{"compound": "amorphous Si67B26La7 oxynitride with 38% N", "method": "ML-r2SCAN meta-GGA", "remark": "a learned potential made the glass", "dielectric constant κ (static)": 6.51}
{"compound": "a-Si₀.₆Al₀.₂₈B₀.₁₂O₁.₁₅₈N₀.₄₂₈", "method": "ML-r2SCAN meta-GGA", "remark": "a learned potential made the glass", "dielectric constant κ (static)": 5.92}
{"compound": "a-Si₀.₆₅Mg₀.₂₆B₀.₀₉O₁.₁₃N₀.₃₇₇", "method": "ML-r2SCAN meta-GGA", "remark": "a learned potential made the glass", "dielectric constant κ (static)": 6.56}
{"compound": "amorphous Sn28Zn26Ge25Mg21 oxide", "method": "ML-r2SCAN meta-GGA", "remark": "a learned potential made the glass", "dielectric constant κ (static)": 12.0}
{"compound": "a-Al₀.₄₃La₀.₃₉Bi₀.₁₈O₀.₃₅₈N₀.₇₆₁", "method": "ML-r2SCAN meta-GGA", "remark": "a learned potential made the glass", "dielectric constant κ (static)": 21.5}
{"compound": "amorphous La44Sn41In9Zr6 oxide", "method": "ML-r2SCAN meta-GGA", "remark": "a learned potential made the glass", "dielectric constant κ (static)": 19.2}
{"compound": "amorphous Si60P24Sr16 oxide", "method": "ML-r2SCAN meta-GGA", "remark": "a learned potential made the glass", "dielectric constant κ (static)": 5.35}
{"compound": "amorphous 33.3Ta₂O₅-45.3ZrO₂-21.3MgO (mol%)", "method": "ML-r2SCAN meta-GGA", "remark": "a learned potential made the glass", "dielectric constant κ (static)": 19.6}
{"compound": "a-As₃₄Sn₁₁Te₅₅", "method": "ML-r2SCAN meta-GGA", "remark": "a learned potential made the glass", "dielectric constant κ (static)": 31.3}
{"compound": "amorphous 56Al₂O₃-18La₂O₃-14Nb₂O₅-12Ta₂O₅ (mol%)", "method": "ML-r2SCAN meta-GGA", "remark": "a learned potential made the glass", "dielectric constant κ (static)": 14.9}
{"compound": "a-B₄₉N₄₁H₁₀ (2.552 g/cm3)", "method": "ML-r2SCAN meta-GGA", "remark": "a learned potential made the glass", "dielectric constant κ (static)": 7.8}
{"compound": "a-Al₀.₈₇Hf₀.₀₉Ba₀.₀₄O₁.₂₄₆N₀.₁₈₆", "method": "ML-r2SCAN meta-GGA", "remark": "a learned potential made the glass", "dielectric constant κ (static)": 10.0}
{"compound": "a-Si₀.₆₃P₀.₃₇O₀.₈₇₄N₀.₈₇₄", "method": "ML-r2SCAN meta-GGA", "remark": "a learned potential made the glass", "dielectric constant κ (static)": 6.24}
{"compound": "amorphous 28.2Al₂O₃-46.2HfO₂-25.6TiO₂ (mol%)", "method": "ML-r2SCAN meta-GGA", "remark": "a learned potential made the glass", "dielectric constant κ (static)": 15.8}
{"compound": "amorphous Co50Si30Na20 oxide", "method": "ML-r2SCAN meta-GGA", "remark": "a learned potential made the glass", "dielectric constant κ (static)": 8.2}
{"compound": "amorphous 46ZnO-31SnO₂-23SiO₂ (mol%)", "method": "ML-r2SCAN meta-GGA", "remark": "a learned potential made the glass", "dielectric constant κ (static)": 11.4}
{"compound": "amorphous 73.9ZnO-8.7Ga₂O₃-17.4GeO₂ (mol%)", "method": "ML-r2SCAN meta-GGA", "remark": "a learned potential made the glass", "dielectric constant κ (static)": 11.7}
{"compound": "amorphous 74.7ZrO₂-15.4GeO₂-6.6B₂O₃-3.3La₂O₃ (mol%)", "method": "ML-r2SCAN meta-GGA", "remark": "a learned potential made the glass", "dielectric constant κ (static)": 18.9}
{"compound": "amorphous Ni82Al18 oxide", "method": "ML-r2SCAN meta-GGA", "remark": "a learned potential made the glass", "dielectric constant κ (static)": 11.5}
{"compound": "amorphous 55SrO-45ZrO₂ (mol%)", "method": "ML-r2SCAN meta-GGA", "remark": "a learned potential made the glass", "dielectric constant κ (static)": 16.4}
{"compound": "amorphous 47ZrO₂-41SiO₂-12BaO (mol%)", "method": "ML-r2SCAN meta-GGA", "remark": "a learned potential made the glass", "dielectric constant κ (static)": 12.3}
{"compound": "amorphous 32.8Al₂O₃-54ZrO₂-13.1La₂O₃ (mol%)", "method": "ML-r2SCAN meta-GGA", "remark": "a learned potential made the glass", "dielectric constant κ (static)": 17.4}
{"compound": "amorphous 59WO₃-10.8In₂O₃-20.5GeO₂-9.6Ga₂O₃ (mol%)", "method": "ML-r2SCAN meta-GGA", "remark": "a learned potential made the glass", "dielectric constant κ (static)": 9.4}
{"compound": "amorphous Si65B19Cu16 oxynitride with 57% N", "method": "ML-r2SCAN meta-GGA", "remark": "a learned potential made the glass", "dielectric constant κ (static)": 6.96}
{"compound": "amorphous Ta79Hf13Al8 oxide", "method": "ML-r2SCAN meta-GGA", "remark": "a learned potential made the glass", "dielectric constant κ (static)": 17.2}
{"compound": "amorphous 69.4In₂O₃-15.7Ta₂O₅-14.8MgO (mol%)", "method": "ML-r2SCAN meta-GGA", "remark": "a learned potential made the glass", "dielectric constant κ (static)": 17.4}
{"compound": "amorphous 61.9TeO₂-11.3La₂O₃-19PbO-7.7Al₂O₃ (mol%)", "method": "ML-r2SCAN meta-GGA", "remark": "a learned potential made the glass", "dielectric constant κ (static)": 17.6}
{"compound": "amorphous 58TiO₂-24ZrO₂-18HfO₂ (mol%)", "method": "ML-r2SCAN meta-GGA", "remark": "a learned potential made the glass", "dielectric constant κ (static)": 26.3}
{"compound": "a-As₄₁Sb₈In₁₄S₃₇", "method": "ML-r2SCAN meta-GGA", "remark": "a learned potential made the glass", "dielectric constant κ (static)": 18.4}
{"compound": "amorphous 78.8MgO-18.2Ta₂O₅-3Lu₂O₃ (mol%)", "method": "ML-r2SCAN meta-GGA", "remark": "a learned potential made the glass", "dielectric constant κ (static)": 14.2}
{"compound": "amorphous Si62Nb27Lu11 oxide", "method": "ML-r2SCAN meta-GGA", "remark": "a learned potential made the glass", "dielectric constant κ (static)": 7.26}
{"compound": "a-Y₀.₇₉Si₀.₂₁O₁.₂₄₈N₀.₂₃₈", "method": "ML-r2SCAN meta-GGA", "remark": "a learned potential made the glass", "dielectric constant κ (static)": 17.0}